Estimates, from a fitted model

# ML-estimated band gap [eV]; ML-estimated thermal conductivity κ [W/(cm K)]; ML-estimated dielectric constant
PbS3As, 1.86 0.0078 33.7
Na2Mo3Rh2Se3O19, 2.09 0.0173 10.2
ZnNi0.6Mn1.4Se4, 0.83 0.0162 15.0
HfSN2, 1.93 0.105 14.6
SrAg2Si0.95Ge0.05Se4, 1.60 0.00483 12.5
NaCrSi0.6Ge1.4O6, 3.14 0.0356 8.5
Ag0.95Na0.05GaS2, 2.67 0.0104 8.5
CAuO2, 3.18 0.0330 5.8
Sr3Cl0.138N0.782O0.06Sb, 1.22 0.0126 23.3
CsSmZn0.6Cd0.4S3, 3.07 0.0086 11.2
LiYbSiS4, 2.52 0.0192 10.4
GaP0.15Sb0.85, 0.79 0.075 15.6
Cs3Sb0.6Bi1.4Br9, 2.44 0.00237 12.5
Y1.25Lu0.75Si2O7, 7.10 0.0491 8.4
H4Pb3C4N4O4, 3.66 0.0124 14.4
Ni3As1.2V0.8O8, 2.60 0.0414 8.3
NaCl0.9I0.1, 7.40 0.0281 6.0
VAg(BrO4)2, 2.20 0.0099 11.8
Ag2MgO2 (#129), 1.98 0.0390 11.7
K2Na4S3, 2.99 0.0322 8.0
Xe0.99Be0.01, 9.02 0.0228 2.31
Ag2MnSeS4, 1.41 0.0068 11.2
Rb6HgSe4, 2.11 0.0072 7.6
ScIn3Sb2P2, 0.75 0.0255 17.0